About these data: all values are estimated by a machine-learned model of the named method and are neither calculated nor measured. Some random noise has been added.

At the ML-predicted hybrid DFT (HSE06) level, the binding energy E_b (energy cost of separating the pair) for neutral pair from neutral constituents for the Na_Ge–Zn_Ge center in zinc-blende Si0.5Ge0.5 (F-43m, no. 216, modeled as an ordered alloy) is 1.3 eV.
The value we adopt for the ML-predicted hybrid DFT (HSE06) association energy for neutral pair from neutral constituents (> 0 is attractive) of the hafnium-hydrogen pair (Hf_i–H_Ge) in zinc blende SiGe (chemically ordered alloy) is 3.0 eV.
The binding energy E$_b$ (> 0 is attractive) for neutral pair from neutral constituents obtained with ML-predicted hybrid DFT (HSE06) for Sn on Si's site next to interstitial Pt in zinc-blende SiGe (F-43m, an ordered alloy) is 0.51 eV.
The binding energy (positive if they attract) (between neutral defects) for a pair made of Pd at the Ge position and S at the Ge position in zinc-blende Si0.5Ge0.5 (F-43m, cubic, ordered alloy), according to ML-predicted hybrid DFT (HSE06), is 1.4 eV.
The value we adopt for the ML-predicted hybrid DFT (HSE06) total vacancy-dopant binding energy of a complex of one vacancy and one S and three Bi on adjoining lattice sites in Si (remark: all defects neutral) is 7.94 eV.
At the ML-predicted hybrid DFT (HSE06) level, the cluster binding energy (isolated neutral vacancy and dopants minus the neutral cluster) for a vacant site bordered by one Zn and three Si in substitutional positions in diamond-cubic germanium (Fd-3m, no. 227) is 1.1 eV.
The value we adopt for the ML-predicted hybrid DFT (HSE06) E_b (positive means attraction) for neutral defects of interstitial F next to interstitial vanadium in diamond cubic Si (Fd-3m) is 0.7 eV.
When the O_i defect held at a vacancy whose nearest neighbours include three C in α-germanium is treated with ML-predicted hybrid DFT (HSE06), the attachment energy (one extra neutral interstitial joining a neutral cluster, positive if bound) is 1.61 eV.
Modelling a complex of a substitutional F impurity and a S interstitial defect in germanium with ML-predicted hybrid DFT (HSE06), one finds that the binding energy (positive if they attract) (between neutral defects) is 2.8 eV.
Note that the ML-predicted hybrid DFT (HSE06) binding energy of the added interstitial for the vacancy-centred S2V cluster in diamond-cubic Ge after capturing the Co_i defect (remark: all defects neutral) is 3.0 eV.
The attachment energy (one extra neutral interstitial joining a neutral cluster, positive if bound) that ML-predicted hybrid DFT (HSE06) assigns to interstitial gold attached to the vacancy-dopant cluster Bi4V in diamond-cubic germanium is 1.07 eV.
The entry for the palladium interstitial bound to the Ga3V cluster in diamond-cubic germanium records the ML-predicted hybrid DFT (HSE06) incremental binding energy (separate cluster and interstitial minus the combined complex, all neutral) as about 3.1 eV.
Note on Al on Ge's site next to Ru on Si's site in zinc-blende SiGe (F-43m, an ordered alloy): complex binding energy (positive if bound) for neutral defects with ML-predicted hybrid DFT (HSE06) is 0.2 eV.
